| Crystal | Symmetry | Method | Result |
|---|---|---|---|
| rhombohedral Cl$_{3}$CuLa$_{3}$O$_{6}$Sr | R$\bar{3}$c, #167 | ML-r²SCAN | shear modulus 33.4 GPa |
| Y14Zr7Sn7MoN | Cm | ML-r²SCAN | plasma frequency 1.49 eV |